Formula; Symmetry; Functional; Elastic modulus c12 [GPa]
Ca₈CoNiTe₂Ru₄; I4/mmm; ML-DFT-r2SCAN; 31
Mn₃Rh₇Zn₂; R-3m; ML-DFT-r2SCAN; 139
Sr₂PtGaN; P2₁/m; ML-DFT-r2SCAN; 39
RaB₂Te₂S₆; P-1; ML-r2SCAN+rVV10; 12